Predictions of a model fitted to DFT for materials that may not exist (not calculations):

a-Co₄₃Fe₃₈B₁₉
functional: ML-r2SCAN
remark: a learned potential made the glass
density: 7.89 g/cm³

non-crystalline (SiO₂)₀.₉₈(Y₂O₃)₀.₀₂
functional: ML-r2SCAN+rVV10
remark: a learned potential made the glass
density: 2.33 g/cm³

non-crystalline Ge₂₂As₈Se₆₁S₉
functional: ML-r2SCAN+rVV10
remark: a learned potential made the glass
density: 3.98 g/cm³

non-crystalline Ge₇Si₇Te₃₇Se₄₉
functional: ML-r2SCAN+rVV10
remark: a learned potential made the glass
density: 4.67 g/cm³

non-crystalline (ZrO₂)₀.₈₇₂(Ta₂O₅)₀.₀₆₄(BaO)₀.₀₆₄
functional: ML-r2SCAN+rVV10
remark: a learned potential made the glass
density: 5.84 g/cm³

amorphous Hf80Ta20 oxide
functional: ML-r2SCAN+rVV10
remark: a learned potential made the glass
density: 9.22 g/cm³

a-Co₇₇Zr₁₄P₉
functional: ML-r2SCAN
remark: a learned potential made the glass
density: 8.15 g/cm³

non-crystalline Sc₂₅Ge₂₀Se₅₅
functional: ML-r2SCAN+rVV10
remark: a learned potential made the glass
density: 4.37 g/cm³

non-crystalline Sn₉Sb₃₀Se₆₁
functional: ML-r2SCAN+rVV10
remark: a learned potential made the glass
density: 5.25 g/cm³

amorphous In45Ga33Sn22 oxide
functional: ML-r2SCAN+rVV10
remark: a learned potential made the glass
density: 6.36 g/cm³

amorphous In7S79Te14
functional: ML-r2SCAN+rVV10
remark: a learned potential made the glass
density: 3.08 g/cm³

amorphous Ta67Co25Si8 oxide
functional: ML-r2SCAN+rVV10
remark: a learned potential made the glass
density: 6.87 g/cm³

amorphous Si95Co5 oxynitride with 24% N
functional: ML-r2SCAN+rVV10
remark: a learned potential made the glass
density: 2.55 g/cm³

non-crystalline Ga₁₂Te₄₉Se₃₉
functional: ML-r2SCAN+rVV10
remark: a learned potential made the glass
density: 5.20 g/cm³

non-crystalline (Al₂O₃)₀.₃₆₁(ZnO)₀.₃₅₄(SiO₂)₀.₂₈₆
functional: ML-r2SCAN+rVV10
remark: a learned potential made the glass
density: 3.43 g/cm³

non-crystalline (SiO₂)₀.₅₉₂(P₂O₅)₀.₂₈₉(Al₂O₃)₀.₁₂
functional: ML-r2SCAN+rVV10
remark: a learned potential made the glass
density: 2.35 g/cm³